# ML estimates for real and hypothetical materials (not calculations)

Compound  Symmetry  Case  Theory  Remark  Result
CLi₂N₂  I4/mmm, no. 139  Znᵢ center  ML-r2SCAN with HSE06 band edges  further charges may be stable  acceptor ionization energy (-/0) 3.96 eV
LiFeGePbO6  Immm  -  ML-r2SCAN+U  -  electron effective mass m* 0.42 m_e
melt-quenched amorphous P₀.₅₄Te₀.₂₄Ge₀.₂₂  -  -  ML-DFT (r2SCAN)  a learned potential made the glass  static relative permittivity 18.9
AlCo₄Ge₃(022̄1) surface  R3, no. 146  -  ML-RPBE  -  RPBE adsorption energy of H -0.30 eV
InTe₂₆Zr₂₇  P3m1, no. 156  -  ML-DFT (r2SCAN)  -  predicted band gap 0.00 eV
β-AlₓIn₁₋ₓGaO₃ (x = 0.5)/β-(AlₓGa₁₋ₓ)₂O₃ (x = 0.125) heterojunction on β-Al₁.₂₅In₀.₅Ga₀.₂₅O₃(2̄01)  -  -  an ML model of a dielectric-dependent hybrid + SOC  this method failed a lab check  valence band offset Ev(β-Al₀.₅In₀.₅GaO₃) − Ev(β-Al₀.₂₅Ga₁.₇₅O₃) 0.37 eV
melt-quenched amorphous Bi₀.₆₁Te₀.₃₃Ag₀.₀₆  -  -  ML-r2SCAN+rVV10  a learned potential made the glass  Young's modulus 27.3 GPa
melt-quenched amorphous Ge₀.₄₉Se₀.₃₅Sb₀.₁₆  -  -  ML-r2SCAN+rVV10  a learned potential made the glass  formation energy per atom -0.02 eV/atom
KNbO₈P₂  C2/m, no. 12  -  ML-hybrid DFT (HSE06)  -  electronic dielectric constant 2.78
Np₂PuSe₆Tl₃  C2/m, no. 12  -  ML-r2SCAN+rVV10  -  hole mass 1.41 m_e
LaIr2NiSb  P4/nmm  (001) surface  ML-DFT (r2SCAN)  -  workfunction 3.21 eV
RuAl on InAlP2(001)  -  -  ML-DFT (r2SCAN)  -  specific interface energy γi 0.73 J/m2
Pd(111) coating on B-terminated ReB₂(0001)  -  -  ML-r2SCAN+rVV10  this method failed a lab check  interfacial work of separation 3.32 J/m2
Re(101̄0)/ML α-In₂Se₃ (tetrahedral In down) junction  -  -  ML-r2SCAN+rVV10  -  work of separation without relaxation 4.63 J/m2
melt-quenched amorphous tungsten strontium oxynitride (W₀.₆₃Sr₀.₃₇O₀.₆₉₅N₁.₀₄₃)  -  -  ML-DFT (r2SCAN)  a learned potential made the glass  static relative permittivity 14.5
Al₄Cr₂O₉  P3̄c1, no. 165  at 300 K  ML-r2SCAN+U  -  isotopically pure κph 25.9 W m⁻¹ K⁻¹
Si(001) covered by Ni₂In₃, with B segregated at the interface  -  -  ML-r2SCAN with HSE06 band edges  this method failed a lab check  Schottky barrier height for electrons 0.65 eV
ordered Mg₀.₅Zn₀.₅S  Cm, no. 8  Mgᵢ migration, ion charge: 2, path: the easiest  ML-r2SCAN on a learned potential's paths  -  migration barrier Em 0.73 eV
BFH₅In₃O₈  Pmn2₁, no. 31  -  ML-DFT (r2SCAN)  -  high-frequency dielectric constant ε∞ (r2SCAN) 3.20
CoMoO₆Zn₂  R3, no. 146  -  ML-r2SCAN+U  -  incompressibility 163 GPa
Au₂Lu₃Pt₁₂  Cmm2, no. 35  -  ML-DFT (r2SCAN)  -  incompressibility 201 GPa
ordered ZnSnSb₀.₅P₁.₅(103̄) surface  C2, no. 5  -  ML-DFT (r2SCAN)  -  surface energy per unit area 0.72 J/m2
C2K4AgO5P  P21/c  -  ML-r2SCAN+rVV10  -  hole mass 5.7 m_e
melt-quenched amorphous As₀.₄Te₀.₃₅S₀.₁₉Al₀.₀₆  -  -  ML-hybrid DFT (HSE06)  a learned potential made the glass  predicted bandgap without tail states 1.62 eV
PPd₃Sb₃Sn₂  Cm, no. 8  -  ML-r2SCAN+rVV10  -  heat of formation -0.29 eV/atom
GeNi₂S₄  Fd3̄m, no. 227  neutral V_S center, S-rich  ML-DFT (r2SCAN)  -  formation enthalpy 1.88 eV
Ir₃MoTe₄(100) surface  I4/mmm, no. 139  -  ML-DFT (r2SCAN)  -  surface energy per unit area 0.38 J/m2
BaCdOPo  P6₃mc, no. 186  V_Po center  ML-hybrid DFT (HSE06)  further charges may be stable  (0/+) level relative to the valence band maximum 0.70 eV
Ca₇H₃₄Hf₂Sr₆  P2₁/c, no. 14  -  ML-hybrid DFT (HSE06)  -  predicted band gap 3.47 eV
Cr4SiSe8  F-43m  -  ML-DFT (r2SCAN)  without LO-TO splitting  highest-frequency Γ mode without LO–TO splitting 353 cm-1
amorphous Si67Al31Y2 oxynitride with 46% N  -  -  ML-r2SCAN with HSE06's shift  a learned potential made the glass; this method failed a lab check  predicted optical band gap Eg from the Tauc plot 5.14 eV
CuLaSe₃Sr  Pnma, no. 62  -  ML-r2SCAN+rVV10  without LO-TO splitting  highest-frequency Γ mode without LO–TO splitting 199 cm-1